| Crystal | Functional | Remark | Hole barrier from the first layer into the second [eV] |
|---|---|---|---|
| In0.1875Al0.8125N/Al0.5625Ga0.4375N on AlN(0001) | ML-HSE06+SOC | this method failed a lab check | 0.19 |
| InAs/Ga0.25Al0.75Sb heterojunction on a (110) Al0.125Ga0.875Sb substrate | ML-HSE06+SOC | this method failed a lab check | -0.32 |
| Ga0.125In0.875As/Al0.125Ga0.875As0.3125Sb0.6875 heterojunction on a (001) InP substrate | ML-HSE06+SOC | this method failed a lab check | -0.41 |
| In0.0625Al0.75Ga0.1875As/Ga0.3125Al0.6875As heterojunction on a (001) AlP0.6875Sb0.3125 substrate | ML-HSE06+SOC | this method failed a lab check | -0.03 |
| Ga0.1875In0.8125As/Mg0.75Hg0.25Se heterojunction on a (001) Hg0.25Mg0.75Se substrate | ML-HSE06+SOC | this method failed a lab check | 1.16 |
| Ga0.1875In0.8125As/GaSb0.6875P0.3125 heterojunction on a (110) In0.375Al0.625As substrate | ML-HSE06+SOC | this method failed a lab check | -0.34 |
| ZnTe0.5625Se0.4375/Al0.5In0.5As heterojunction on a (001) InP substrate | ML-HSE06+SOC | this method failed a lab check | -0.03 |
| In0.3125Ga0.6875As0.3125Sb0.6875/Al0.75Ga0.25As0.5625Sb0.4375 heterojunction on a (001) GaSb substrate | ML-HSE06+SOC | this method failed a lab check | 0.36 |